Compound & Symmetry & System & Theory & Remark & Result \\
\hline
CaRh$_3$O & Pmmm & - & ML-r2SCAN+rVV10 & - & plasma frequency 4.56 eV \\
Sc$_3$LiAg$_2$S$_6$ & C2/m & - & ML-r²SCAN & - & electron effective mass 0.87 electron masses \\
amorphous SiO2/HfO2 with an oxide layer of 75% Tb and 25% Ga & - & - & ML-r²SCAN & a learned potential made the glass; this method failed a lab check; the HfO2 is largely crystalline & threshold shift -0.321 V \\
Ti2RuIr2GeSi & Cc & (33-1) surface, from the bulk band edges & ML-r²SCAN & - & ionization energy 4.44 eV \\
RbZnBr3 & P4/m & - & ML-r2SCAN+rVV10 & - & hole mass 1.96 m_e \\
SrTa4Ti2P6O30 & R-3 & - & ML-r²SCAN & - & bulk modulus 73 GPa \\
In$_{0.75}$Al$_{0.25}$As/AlAs$_{0.125}$P$_{0.875}$ heterostructure, (001) orientation, at the in-plane lattice constant of In$_{0.375}$Al$_{0.625}$As & - & - & ML-HSE06+SOC & this method failed a lab check & hole barrier from the first layer into the second 0.61 eV \\
Fe$_3$O$_4$(100) [Fd-3m]/SrO(100) [Fm-3m] interface & - & - & ML-r2SCAN+rVV10 with HSE06 band edges & this method failed a lab check & electron barrier 2.07 eV \\
Ta$_3$Sc/HfO$_2$ gate stack, with 4.5 O/nm² at the interface & - & - & ML-r²SCAN & a learned potential made the glass & unrelaxed work of separation 3.66 J/m² \\
amorphous Hf0.6Sc0.4O1.8 on GaN & - & - & ML-r2SCAN with hybrid band edges & a learned potential made the glass; this method failed a lab check & electron barrier 1.82 eV \\
Sr6TiSn3AuSe4 & P-3m1 & - & ML-HSE & - & predicted band gap 0.00 eV \\
Rh$_3$MgCa$_2$ & Cmmm & - & ML-r²SCAN & - & bulk modulus 86 GPa \\